Machine-learning estimates, not calculations

When the (Cd_Ga–As_Ga) defect complex in gallium mononitride (GaN) is calculated with surrogate HSE, the pairing energy (As_Ga⁺² + Cd_Ga⁻¹ → (As_Ga–Cd_Ga)⁺¹, > 0 is attractive) is 1.11 eV.

When the (Ca_Zr–Ba_Zr) defect complex in monoclinic zirconium(IV) oxide is calculated with ML-predicted HSE (remark: shallow levels aren't counted), the transition level ε(+1/0) measured from the VBM is 0.68 eV.

We ran ML-r²SCAN on Te_i diffusion in α-quartz silicon(IV) oxide in P3221 (q=0) and found that its migration barrier is 0.64 eV.

We ran ML-HSE on Sb on Al's site next to Sn on Al's site in α-Al2O3 in R-3c and found that its pairing energy (Sb_Al⁻² + Sn_Al⁻¹ → (Sb_Al–Sn_Al)⁻³, > 0 is attractive) is 0.14 eV.